Output of a DFT surrogate for real and hypothetical materials.

## NiSi2/O-terminated diamond(100)
ML-r2SCAN with HSE06 band edges results
remark: this method failed a lab check
electron barrier height: 3.10 eV

## tetragonal MgF2(100) grown on cubic Sc2O3(110)
ML-r2SCAN+rVV10 results
remark: this method failed a lab check
work of separation per unit area: 1.13 J/m2

## Ta2Nb2TeP in P2_1/m, monoclinic
ML-r²SCAN results
G-modulus: 71 GPa

## MgH2 in Pnma, orthorhombic
ML-r²SCAN results
effective mass (holes): 1.12 m_0

## crystalline Ir3Zn on amorphous Al2O3
ML-r²SCAN results
remark: a learned potential made the glass
unrelaxed work of separation: 1.26 J/m2

## K3Sc9Te3Mo2Pd12 in Cm, monoclinic
ML-r2SCAN+rVV10 results
E_form: -0.79 eV per atom

## cubic Sc4C3(100) with a monoclinic Pt3Si(10-1) overlayer
ML-r2SCAN+rVV10 with HSE06 band edges results
remark: this method failed a lab check
electron barrier height: 0.92 eV

## Y2GaZn in P2_1/m, monoclinic, (012) surface plane
ML-GGA-PBEsol results
E_surf: 1.17 J/m2

## a-SiO2/a-HfO2 (oxide layer: 50% Ba + 50% Ho)
ML-r²SCAN results
remark: a learned potential made the glass; this method failed a lab check; the HfO2 is largely crystalline
ΔV_th: -0.921 V

## Ba2CrNpS6 in C2/m, monoclinic, (11-1) surface plane
ML-r2SCAN+D4 results
E_surf: 0.59 J/m2

## Y5ZnIn4 in P4/mmm, tetragonal
ML-r²SCAN results
Drude plasma frequency: 3.18 eV

## TaCo2B2 in I4/mmm
ML-r²SCAN results
resistivity ρ at 300 K: 12.2 uOhm cm

## interface of LaScO3 with KTaxSb1−xO3 (x = 0.5), (001) orientation, at the in-plane lattice constant of LaScO3
an ML model of a dielectric-dependent hybrid+SOC results
remark: this method failed a lab check
CBO (KTa0.5Sb0.5O3 relative to LaScO3): -1.81 eV

## ScTa4S8 in P6_3/mmc, hexagonal
ML-r2SCAN+rVV10 results
Drude plasma frequency: 1.93 eV

## cubic SrCl2(110)/cubic C(100) interface
ML-r2SCAN+rVV10 with HSE06 band edges results
VBO (SrCl2 relative to C): -1.00 eV

## Hf3ZrN4 in Pm-3m
ML-GGA-PBEsol results
resistivity ρ at 300 K: 11.8 uOhm cm

## Fe4Ni5Ga10 in R-3m, rhombohedral, neutral vacant iron site, at the Fe-rich extreme
ML-r²SCAN results
E_f: -0.21 eV

## melt-quenched amorphous SnO2-SiO2 (34 mol% SiO2, balance SnO2)
ML-r2SCAN+rVV10 results
remark: a learned potential made the glass
ρ: 4.99 g/cc

## Pd2Ti3Al2 in C2/m, monoclinic
ML-r²SCAN results
E_form: -0.56 eV per atom

## Ca4ZnGa12 in Im-3m, cubic
ML-r²SCAN results
G-modulus: 30.8 GPa

## P63mc AlN(0001)A on Aea2 Si2CN4(100)
ML-r2SCAN+rVV10 with HSE06 band edges results
VBO (AlN relative to Si2CN4): -0.26 eV

## Hf10Nb2N7 in P3m1, trigonal, (10-11) surface plane
ML-r2SCAN+rVV10 results
workfunction: 3.54 eV

## melt-quenched amorphous La2O3-SiO2-Y2O3 (33.8 mol% La2O3 and 4.1 mol% Y2O3, balance SiO2)
ML-r²SCAN results
remark: a learned potential made the glass
estimated bandgap energy with band tails included: 4.52 eV

## Pb2P2Se6 in R-3, rhombohedral, phosphorus antisite on the lead site
ML-r2SCAN with HSE06 band edges results
remark: further charges may be stable
(0/−1) acceptor level above the valence band: 0.94 eV